At the ML-r²SCAN level, Ba3NbGaRuO9 [No. 225] shows a conduction-band effective mass of 5.1 m0. According to ML-r2SCAN with HSE06 band edges, interstitial S in Cu2GeS3 [Cc] (in the growth that favours it most) (remark: further charges may be stable) has a formation energy with the Fermi level at midgap of 2.82 eV. At the ML-r2SCAN+rVV10 level, SnO2(110) [P42/mnm] covered by Nb(110) [Im-3m], lattice match 4 (remark: this method failed a lab check) shows a W_sep of 3.28 J m⁻². According to ML-RPBE, the (110) face of Pd6Ag5Sb [No. 71] has a hydrogen adsorption energy calculated with the RPBE functional of -0.21 eV. At the ML-r2SCAN+rVV10 with HSE06 band edges level, a La_Ba center in BaGaAlTe4 [No. 125] (at the defect's most favorable μ limit) (remark: further charges may be stable) shows a formation energy with the Fermi level at midgap of 0.02 eV. At the ML-r²SCAN level, the (10-11) surface of YGaNiRh2Au3 [R3m] shows a WF of 4.42 eV. At the ML-r2SCAN+rVV10 level, the (100) face of CsRu(WN)3 [No. 217] shows a surface energy per unit area of 1.06 J m⁻². At the ML model of the study of adsorption in HSE06 (starting from r2SCAN's structures) level, the (001) face of Pr2Sc3Si4 [No. 62] shows an E_ads of CO (HSE06) of -2.15 eV. According to ML-r²SCAN, 3C-SiC(110) with a WSi2 overlayer has a γ_int of 2.84 J m⁻². At the ML-r2SCAN with HSE06's shift level, amorphous Hf84Ge16 oxide (remark: a learned potential made the glass; this method failed a lab check) shows an estimated Tauc gap of 5.33 eV. According to ML-r²SCAN, amorphous SiO2/HfO2 with a dipole layer of Fe oxide (3.6×10¹⁴ cations/cm²) (remark: a learned potential made the glass; this method failed a lab check; the HfO2 is largely crystalline) has a ΔVT of -0.191 V. According to ML-HSE, B12TiO20 [No. 197] has a high-frequency dielectric constant of 2.30. At the ML-r2SCAN with HSE06 band edges level, 3C-SiC(001) with a Mo2B overlayer (remark: this method failed a lab check) shows a ΦBn of 0.52 eV. According to ML-r²SCAN, the (310) surface of Ni5Zn2GaB2 [P4/mbm] has a surface energy per unit area of 1.79 J m⁻². At the ML-r2SCAN+rVV10 with HSE06 band edges level, P63mc CdS(0001)A on R-3 ZnTiO3(0001) shows a valence band offset Ev(film) − Ev(substrate) of 1.26 eV. According to ML-r2SCAN+rVV10 with HSE06 band edges, an AlGaN2(010) [Pmc21] [wurtzite (10-10)]/LuVO4(100) [I41/amd] stack has a valence band offset Ev(film) − Ev(substrate) of 2.00 eV. According to ML-r²SCAN, non-crystalline Hf45N25B30 (remark: a learned potential made the glass) has a gravimetric density of 11.37 g/cm³. At the ML-r2SCAN with HSE06 band edges level, β-Ga2O3(001) with a Ta overlayer (remark: this method failed a lab check) shows a ΦBn of 0.01 eV. At the ML-r²SCAN level, Al3Au in contact with a-HfSiO4 (remark: a learned potential made the glass; this method failed a lab check) shows a metal gate effective work function of 3.91 eV. According to ML-r²SCAN, BaSnSb2S6 [No. 148] (remark: without LO-TO splitting) has an ω_max(Γ) of 333 cm-1. At the ML-r²SCAN level, rubidium perrhenate [No. 88] shows a static dielectric constant κ of 4.95. According to ML-HSE, BaAlTaO5 [No. 152] has a static dielectric constant κ of 16.3. At the ML-r2SCAN+rVV10 with HSE06 band edges level, a GaAs(110) [F-43m]/MgF2(110) [P42/mnm] stack shows a valence band offset Ev(film) − Ev(substrate) of 6.37 eV. At the ML-r2SCAN+rVV10 level, In4As2Se3 [No. 146] (temperature: 300) shows a lattice contribution to the thermal conductivity at 300 K (directional average, single isotope per element, r2SCAN + BTE) of 3.4 W m-1 K-1.